ML estimates for materials that may not exist:

With ML-r2SCAN, we obtain for BaScO(BO3) (Pnma) an ε<sub>s</sub> of 14.5.